Surrogate-model predictions

We ran surrogate r2SCAN+rVV10 on the Sn(100)/CoO-terminated PtCoO2(01−11) interface (remark: this method has passed no lab check, and failed one on pairs that react) and found that its separation work is 1.9 J m⁻².
When MoSi2(110)/SrPd5(0001) is calculated with surrogate r2SCAN+rVV10, the ideal work of separation (W_sep) is 4 J m⁻².
We ran surrogate r2SCAN+rVV10 on Fm-3m La(110) on Cmc21 Ge2ON2(110) (remark: this method failed a lab check: work of separation) and found that its ideal work of separation (W_sep) is 3.7 J m⁻².
When Tc(0001)/MoGe2(001) is calculated with surrogate r2SCAN+rVV10, the ideal work of separation (W_sep) is 4 J m⁻².
When Pm-3m TbHg(110) on P63/mmc Os(10-10) is calculated with surrogate r2SCAN+rVV10, the ideal work of separation (W_sep) is 3.7 J m⁻².
When MoP2(010)/RuIn3(001) is calculated with surrogate r2SCAN+rVV10 (remark: this method failed a lab check: work of separation), the ideal work of separation (W_sep) is 1.6 J m⁻².
We ran surrogate r2SCAN+rVV10 on Be(0001)/BaMoO3(100) and found that its ideal work of separation (W_sep) is 1.8 J m⁻².
When In(101)/HfSe2(0001) is calculated with surrogate r2SCAN+rVV10 (remark: this method failed a lab check: work of separation), the ideal work of separation (W_sep) is 0.4 J m⁻².
We ran surrogate r2SCAN+rVV10 on Pt(111)/YCo5(11-21) and found that its ideal work of separation (W_sep) is 4.4 J m⁻².
We ran surrogate r2SCAN+rVV10 on P6/mmm ThIr5(10-10) on I4/mmm TiAl3(001) and found that its ideal work of separation (W_sep) is 4.8 J m⁻².
When I4/mmm BaO2(001) on Cmcm NaAlF4(010) is calculated with surrogate r2SCAN+rVV10, the ideal work of separation (W_sep) is 0.4 J m⁻².
We ran surrogate r2SCAN+rVV10 on the Sn(100)/MgB-terminated MgB2(10−14) interface (remark: this method has passed no lab check, and failed one on pairs that react) and found that its separation work is 1.5 J m⁻².
We ran surrogate r2SCAN+rVV10 on VP(10-10)/ZrAl3(001) and found that its ideal work of separation (W_sep) is 2.6 J m⁻².
We ran surrogate r2SCAN+rVV10 on W2C(101)/Ag3Sn(001) and found that its ideal work of separation (W_sep) is 2.6 J m⁻².
We ran surrogate r2SCAN+rVV10 on Ti9Se2(010)/YIr2(100) and found that its ideal work of separation (W_sep) is 3.1 J m⁻².
When cubic TaN(100)/Pb2O3(100) is calculated with surrogate r2SCAN+rVV10 (remark: this method failed a lab check: work of separation), the ideal work of separation (W_sep) is 2.7 J m⁻².
We ran surrogate r2SCAN+rVV10 on BaAg2(112)/NbRuSb(110) (remark: this method failed a lab check: work of separation) and found that its ideal work of separation (W_sep) is 1.8 J m⁻².
We ran surrogate r2SCAN+rVV10 on ScS(100)/GaP(110) (remark: this method failed a lab check: work of separation) and found that its ideal work of separation (W_sep) is 1 J m⁻².
When Pd(100)/ZrGe(010) is calculated with surrogate r2SCAN+rVV10, the ideal work of separation (W_sep) is 4 J m⁻².
We ran surrogate r2SCAN+rVV10 on the Rh(111)/corundum-type In2O3(01−12) interface (remark: this method failed a lab check: a work of adhesion's change between two substrates) and found that its separation work is 2 J m⁻².
When Cmcm ZrGe2(001) on Cmcm TaB(111) is calculated with surrogate r2SCAN+rVV10, the ideal work of separation (W_sep) is 3.3 J m⁻².
When I41md NbP(001) on Pn-3m Ag2O(100) is calculated with surrogate r2SCAN+rVV10 (remark: this method failed a lab check: work of separation), the ideal work of separation (W_sep) is 4.5 J m⁻².
When MgF2(101)/Na2HgO2(001) is calculated with surrogate r2SCAN+rVV10, the ideal work of separation (W_sep) is 0.3 J m⁻².
When HoTl(110)/RbDyO2(10-14) is calculated with surrogate r2SCAN+rVV10 (remark: this method failed a lab check: work of separation), the ideal work of separation (W_sep) is 1.2 J m⁻².
When Pm-3m ZrRu(100) on P41212 Ti5Si4(001) is calculated with surrogate r2SCAN+rVV10, the ideal work of separation (W_sep) is 4.7 J m⁻².
When Ag3Sn(021)/Ta3B2(110) is calculated with surrogate r2SCAN+rVV10, the ideal work of separation (W_sep) is 3 J m⁻².
When Pm-3m Fe4N(100) on Fd-3m LaRu2(110) is calculated with surrogate r2SCAN+rVV10, the ideal work of separation (W_sep) is 4.4 J m⁻².
We ran surrogate r2SCAN+rVV10 on Ta2C(01-11)/ScB2(0001) and found that its ideal work of separation (W_sep) is 5.4 J m⁻².
When Pnma MoGe2(001) on Pnma Ca2GeO4(101) is calculated with surrogate r2SCAN+rVV10 (remark: this method failed a lab check: work of separation), the ideal work of separation (W_sep) is 1.4 J m⁻².
We ran surrogate r2SCAN+rVV10 on Pm-3m LaPb3(110) on Cmcm CaAg(010) and found that its ideal work of separation (W_sep) is 1.6 J m⁻².
When Mo(100)/Pb(100) is calculated with surrogate r2SCAN+rVV10, the ideal work of separation (W_sep) is 2.7 J m⁻².
When fcc Co(100)/PtSn(10-10) is calculated with surrogate r2SCAN+rVV10, the ideal work of separation (W_sep) is 2.5 J m⁻².